Values estimated by a neural network for real and hypothetical materials (not calculations):

With ML-r2SCAN+rVV10, we obtain for La$_8$Tl$_{16}$In$_7$AuI$_{48}$ (space group Cm) an energy of formation of -1.0 eV per atom.

Calculations on Cs$_2$PuO$_3$ (space group Cmc2$_1$) with ML-r2SCAN+U yield an energy of formation of -2.4 eV per atom.

Calculations on Rh3NiP2 (space group P-62m) with ML-r2SCAN yield an energy of formation of -0.7 eV per atom.

With ML-r2SCAN, we obtain for Cd$_2$SeS$_3$O$_{10}$ (space group C2/c) an energy of formation of -1.3 eV per atom.

With ML-r2SCAN, we obtain for Al$_4$CrB$_2$RuRh$_5$ (space group Pmmm) an energy of formation of -0.8 eV per atom.

Calculations on NaB4P3C (space group R3m) with ML-r2SCAN yield an energy of formation of -0.3 eV per atom.

With ML-r2SCAN, we obtain for Ti$_6$NiSn$_2$ (space group P$\bar{6}$2m) an energy of formation of -0.3 eV per atom.

With ML-r2SCAN+rVV10, we obtain for Cs$_4$NaTl$_3$Br$_8$ (space group R$\bar{3}$m) an energy of formation of -1.6 eV per atom.

Calculations on Sr3Pt8Bi (space group R3m) with ML-r2SCAN yield an energy of formation of -0.7 eV per atom.

With ML-r2SCAN+rVV10, we obtain for In$_6$Sb$_2$As$_3$P (space group P1) an energy of formation of -0.3 eV per atom.

Calculations on Ba$_2$CaGa$_2$As$_4$ (space group C2/m) with ML-HSEsol yield an energy of formation of -1.0 eV per atom.

With ML-HSE06, we obtain for Y$_2$SF$_4$ (space group P$\bar{3}$m1) an energy of formation of -3.8 eV per atom.